# ML estimates for materials that may not exist (not calculations)

a film of Ta(110) on YB₂(10−11) was studied in ML-r²SCAN+rVV10 (remark: this method failed a lab check), where its ideal work of separation equals 3.6 J m⁻².
a film of Pt₃Sn(111) on BaSO₄(001) was studied in ML-r²SCAN+rVV10 (remark: this method failed a lab check), where its ideal work of separation equals 0.5 J m⁻².
Tl(0001) on MoN(10−10) (δ-MoN structure) was studied in ML-r²SCAN+rVV10 (remark: this method failed a lab check), where its ideal work of separation equals 1.0 J m⁻².
Within ML-r²SCAN+rVV10, a film of Cr(110) on MoB(110) (remark: this method failed a lab check) is found to have an ideal work of separation of 4.2 J m⁻².
a film of Sc(0001) on C-terminated MoC(0001) was studied in ML-r²SCAN+rVV10 (remark: this method failed a lab check), where its ideal work of separation equals 6.3 J m⁻².
a film of Ni(111) on Nb₂O₅(100) was studied in ML-r²SCAN+rVV10 (remark: this method failed a lab check), where its ideal work of separation equals 1.3 J m⁻².
a film of Bi(0001) on NbN(110) was studied in ML-r²SCAN+rVV10 (remark: this method failed a lab check), where its ideal work of separation equals 1.3 J m⁻².
Within ML-r²SCAN+rVV10, Fe(110) on HfSi2(101) (C49 structure) (remark: this method failed a lab check) is found to have an ideal work of separation of 3.8 J m⁻².